ML-r2SCAN+rVV10, quasi-harmonic to first order predicts that Zn3BeS4 (R3m) has a direction-averaged linear expansion coefficient α<sub>L</sub>(300 K) computed with the r2SCAN functional of 6.9 10⁻⁶/K. ML-r2SCAN+rVV10 with HSE06 band edges gives Si at the Ge position in GeSe (Pnma, orthorhombic) (remark: further charges may be stable) a transition level ε(+/0) measured from the VBM of 0.34 eV. ML-RPBE gives the K<sub>4</sub>PbCl<sub>6</sub> (11-20) surface (R-3c, rhombohedral) a RPBE ΔE<sub>ads</sub>(*H) of 1.48 eV. ML-r2SCAN predicts that crystalline NbN/a-HfO<sub>2</sub> (remark: a learned potential made the glass) has a work of separation W<sub>sep</sub> without relaxation of 2.16 J/m^2. ML-r2SCAN with HSE06 band edges gives Si on N's site in Sr4SiN4 (P21/c) (remark: further charges may be stable) a transition level ε(0/−) measured from the VBM of 1.53 eV. ML-HSE06 predicts that Ca<sub>2</sub>Mn<sub>2</sub>VAuO<sub>9</sub> (P312, trigonal) has a static dielectric constant ε<sub>0</sub> of 17.4. ML-r2SCANh predicts that Ag3CuS2 (P1) has an ε<sub>∞</sub> of 7.65. ML-r2SCAN gives the HgHf(BO<sub>3</sub>)<sub>2</sub> (11-20) surface (R-3, rhombohedral) a VBM depth below vacuum of 7.10 eV.